Compound  Space group  System  Method  Result
Mg₂SeS  I4̄2d  V_S× defect, S-rich  ML-r2SCAN+rVV10  E_form 4.9 eV
Sr₂AuO₂Cl(011̄5) slab  R3̄m  -  ML-r2SCAN  ionization potential (IP) 4.6 eV